Values estimated by a neural network for real and hypothetical materials (not first-principles results)

We ran ML-r2SCAN on Na₃Zn₇MoAs₃O₁₉ (P-42m) and found that its m*_DOS (electrons) is 0.88 mₑ.